Learned estimates of DFT results for real and hypothetical materials.

Hf₂₁Te₈ (space group I4/m) was studied in ML-DFT-r2SCAN, where its heat of formation equals -0.40 eV atom⁻¹.
Within ML-DFT-r2SCAN, CrRh₆V (space group P4/mmm) is found to have a heat of formation of -0.27 eV atom⁻¹.
Within ML-r2SCAN+rVV10, Sb₄SeSn₅ (space group I4/mmm) is found to have a heat of formation of -0.06 eV atom⁻¹.
Within ML-DFT-r2SCAN, Cu₂In₅Ti₄ (space group R3̄m) is found to have a heat of formation of -0.17 eV atom⁻¹.